Formula  Symmetry  System  Method  Surface energy σ [J/m^2]
Ba2Am2O5  Cmce  (100) surface  ML-r²SCAN  0.66
Co4W3Ru  Pmmm  (102) surface  ML-r²SCAN  3.01
(103)-oriented InRh₂SbTa₂ surface  #122  -  ML-r²SCAN  2.16
(11-23)-oriented HNbSTe surface  #160  -  ML-r²SCAN  0.60